Learned estimates of DFT results for possibly hypothetical materials

| crystal | space group | case | theory | remark | result |
|---|---|---|---|---|---|
| amorphous Co75Si13B12 | - | - | ML-r2SCAN | a learned potential made the glass | formation energy -0.03 eV/atom |
| Cs4Li2Ta3P12O36 | R3 | - | ML-r2SCAN | - | formation enthalpy -2.47 eV/atom |
| ZnGeN2 | I-42d | N vacancy | ML-r²SCAN with HSE06 band edges | further charges may be stable | acceptor ionization energy (0/-) 2.88 eV |
| Ag(111)/single-layer BiOI | - | - | ML-r²SCAN+rVV10 with HSE06 band edges | this method failed a lab check | n-type barrier height -0.57 eV |
| Mg5Cu9H7 | Pm-3m | - | ML-r2SCAN | - | ħω_p (r²SCAN) 6.28 eV |
| CsKTe | P4/nmm | (0 0 1)-oriented surface | ML-r²SCAN+rVV10 | - | ionization potential (IP) 3.20 eV |
| Zr-terminated orthorhombic perovskite-type SrZrO3(010)–Li(110) interface | - | - | ML-r²SCAN+rVV10 | this method failed a lab check | work of interfacial separation per unit area 1.26 J m⁻² |
| Rb2Ho7FeTcI18 | Fm-3m | - | ML-r²SCAN+rVV10 | - | CBM effective mass 3.9 m0 |
| a-SiO2-SrO (molar ratio 92:8) | - | - | ML-r2SCAN | a learned potential made the glass | predicted E_g including tail states 4.56 eV |
| Nb6Ga4PbO23 | P-1 | - | ML-r2SCAN | - | effective mass of holes 5.5 m0 |
| NaBiSe2 | P-3m1 | - | ML-HSE06 | - | predicted bandgap 1.57 eV |
| amorphous Si0.6Hf0.4O2/InGaAs2 gate stack | - | - | ML-r²SCAN with hybrid band edges | a learned potential made the glass; this method failed a lab check | CBO (insulator minus the semiconductor) 3.94 eV |
| YAuIn3 | I4mm | - | ML-r2SCAN | - | formation enthalpy -0.45 eV/atom |
| Cr4SiO8 | F-43m | (1 0 0)-oriented surface | ML-r2SCAN | - | ionization potential (IP) 5.30 eV |
| C15 PrNi2 | - | (1 0 0)-oriented surface | ML-RPBE | - | N adsorption energy (RPBE) -0.95 eV |
| Fd-3m MgRh2O4(110) on Ia-3 Cd3As2(110) | - | - | ML-r²SCAN+rVV10 with HSE06 band edges | - | valence band discontinuity ΔE_v (positive if higher in the film) -0.98 eV |
| stack with a mixed oxide of calcium (50%) and molybdenum (50%) between amorphous SiO2 and amorphous HfO2 | - | - | ML-r2SCAN | a learned potential made the glass; this method failed a lab check; the HfO2 is largely crystalline | Vth change -0.518 V |
| Cs3TlMn2I9 | P-3m1 | - | ML-r²SCAN+U+rVV10 | - | predicted bandgap 0.00 eV |
| AgCuHgGaS4 | I-4 | - | ML-PBEsol | - | elastic shear modulus 17.6 GPa |
| CoVO4 | C2221 | - | ML-r²SCAN+U | - | effective mass of holes 4.4 m0 |
| Ti6PtSb2 | P-62m | - | ML-r2SCAN | - | elastic shear modulus 64 GPa |
| a-Te45S44Mg11 | - | - | ML-r²SCAN+rVV10 | a learned potential made the glass | formation energy -0.16 eV/atom |
| LaGaMoO6 | Pna21 | nitrogen atom occupying an oxygen lattice site | ML-r²SCAN with HSE06 band edges | further charges may be stable | (+/0) defect level above the top of the valence band 1.72 eV |
| Sn | I41/amd | dilute Co solute | ML-r2SCAN | - | heat of solution ΔH_sol from the pure element 1.30 eV |
| baryte-type BaSO4(100)–Mo(110) interface | - | - | ML-r²SCAN+rVV10 with HSE06 band edges | - | n-type barrier height 2.90 eV |
| amorphous Ba93Cu7 oxynitride with 10% N | - | - | ML-r²SCAN+rVV10 | a learned potential made the glass | tensile modulus 35.8 GPa |
| Ca2ZnPtO6 | P21/c | (1 0 -1)-oriented surface | ML-r2SCAN | - | CH3 adsorption energy using the regularized-restored SCAN (r²SCAN) functional -0.63 eV |
| Zr(0001)/single-layer InSe | - | - | ML-r²SCAN+rVV10 with HSE06 band edges | this method failed a lab check | n-type barrier height 0.98 eV |
| ThH2-type Pt2Si(112)–Rh(111) interface | - | - | ML-r²SCAN+rVV10 | this method failed a lab check | work of interfacial separation per unit area 3.86 J m⁻² |
| a-In2O3–ZnO–Al2O3–Ga2O3 (34.6 mol% In2O3, 49.6 mol% ZnO, 12.8 mol% Al2O3, 3 mol% Ga2O3) | - | - | ML-r²SCAN+rVV10 | a learned potential made the glass | formation energy -1.97 eV/atom |
| Tl3Ba2NpS6 | C2/m | - | ML-r²SCAN+rVV10 | without LO-TO splitting | highest optical phonon frequency at Γ 282 cm^-1 |
| LiNdSe2 | R3m | - | ML-r²SCAN+rVV10 | - | effective mass of holes 0.88 m0 |